Machine-learning estimates, not calculations

3C-SiC (F-43m, No. 216), complex of the H interstitial and Sb at the C position by surrogate HSE06 (remark: shallow levels aren't counted) → ε(2+/0) − Ev 1.19 eV
HfO2 (Pca21, No. 29), complex of W at the Hf position and Si at the O position by ML-estimated HSE06 (remark: shallow levels aren't counted) → ε(4-/6-) − Ev 5.65 eV